Estimates, from a fitted model

For each compound: ML-estimated maximum zone-centre phonon frequency [wavenumbers]; ML-estimated heat conductivity [W/m·K]; ML-estimated formation enthalpy [eV per atom]; ML-estimated volume per atom V₀ [Å³]; ML-estimated Debye temperature [kelvin]
Ca2MgSi2S7 | 580, 1.45, -1.5, 22, 350
Ca3P6N8O6 | 1200, 5.7, -1.8, 11.3, 590
GdCr3(GaO3)4 (R32, No. 155) | 740, 4.16, -2.5, 10.2, 590
Cu0.057Sn0.943B2 | 930, 32.7, 0.07, 12.6, 500
YbRu2Sn2 (I4/mmm, No. 139) | 250, 8.0, -0.43, 19.9, 220
Ca3Cr2Ge3N8 | 870, 6.5, -0.78, 12.9, 520
SiCd2I4Br4 | 420, 0.415, -0.80, 36, 110
SrGe2Se5 | 300, 0.86, -0.8, 27, 200
Tm1.96Gd0.04Mn2O7 | 710, 3.16, -3.0, 10.9, 520
Ni0.481Al2.514O3.8S0.2 | 830, 6.8, -3.1, 10.1, 780
Sn3PO5Br | 980, 1.58, -1.7, 18.9, 210
Gd5Fe3Br | 220, 2.05, -0.39, 25, 200
GdAl3Fe4O12 | 770, 5.2, -2.6, 10.0, 650
SrNd2NiO5 | 720, 2.40, -3.0, 14.0, 370
Tb2Re | 170, 6.5, -0.11, 25, 170
Lu2TlC (P63/mmc) | 460, 20.1, -0.59, 20, 230
KZnCl3 | 320, 0.89, -1.8, 26, 200
Co(IO3)3 | 850, 1.55, -0.49, 14.6, 250
Ba2CaN2 | 480, 1.40, -0.74, 24, 220
CaGd2Ge2 (P4/mbm, No. 127) | 220, 2.24, -0.9, 25, 280
BiPSe4 | 450, 1.01, -0.21, 27, 160
Li14V2SeN10 | 890, 4.49, -0.8, 10.4, 590
Mg2As0.96P1.04O7 | 1200, 4.19, -2.6, 11.2, 600
Na2NClO3 | 1500, 1.48, -1.2, 15.5, 300